Estimates, from a fitted model

# ML-estimated bulk modulus [GPa]; ML-estimated thermal conductivity k [W/(m K)]; ML-estimated highest zone-center phonon frequency [cm⁻¹]; ML-estimated modulus of rigidity [GPa]; ML-estimated hardness H [gigapascals]
Rb2Al2Y2Se7 (rubidium aluminum yttrium selenide) = 23 0.90 370 14 2.02
Eu1.88Bi0.12Ir2O7 (europium bismuth iridium oxide) [#227] = 200 4.65 680 73 10.8
EuMgC0.03Ge0.97 = 46 2.29 280 35 3.37
Ca7Fe7F34 (calcium iron fluoride) = 52 3.21 620 31 2.85
LiBrO3 = 30 1.43 820 19 2.56
GeI2Sr3 = 25 0.91 160 15 1.43
YPt4As2 (yttrium platinum arsenide) = 170 5.8 240 41 4.76
Ni2Mo3C0.78N0.22 [#213] = 330 9.0 590 130 12.0
Rb1.76Na0.24MgC2O6 = 50 1.69 1400 26 3.23
CaBeF4 = 63 4.42 750 27 2.55
CoIn2.96Zn0.04 intermetallic = 80 3.94 240 46 3.64
CrFO = 130 8.3 680 73 10.5
CoLiO8Se2 = 49 2.51 970 30 4.36
Sr2Zr2Ga2O9 (strontium zirconium gallium oxide) = 130 2.96 800 65 8.9
NdNbS4 (neodymium niobium sulfide) = 79 1.34 410 31 2.84
RbEu4O10 (rubidium europium oxide) = 100 2.90 700 37 5.5
NaGa3FeSb12 (sodium gallium iron antimonide) = 47 1.17 230 25 2.84
LaAl0.2Ni4.8 = 140 29.2 310 60 5.3
Zn0.7Fe0.3Se = 57 3.13 250 24 1.91
CsCaZn2F7 (cesium calcium zinc fluoride) = 55 1.45 560 27 2.41
Ho2O (holmium oxide) [#194] = 100 9.9 320 53 4.10
Mn2O6Tc [#4] = 80 2.94 870 36 5.6
Ho2Rh intermetallic [#140] = 73 9.5 170 15 2.46
TiSn2Sb12 (titanium tin antimonide) = 49 4.81 180 25 1.60
Bi2HgSe4 = 43 0.62 180 16 0.85
HoGaO3 = 190 6.7 690 90 12.2
C2F12Mo = 10 1.81 1500 7.5 1.84
Bi2Cr3Rh = 90 3.31 250 30 3.11
MgS2O7 [P21/c] = 36 3.25 1300 26 3.45
V0.86Mo0.14O2 (vanadium molybdenum oxide) = 140 2.68 880 63 9.2
Ga6As [R-3m] = 55 18.5 260 34 3.02
LiPbFe4O8 (lithium lead iron oxide) = 140 3.65 730 50 6.0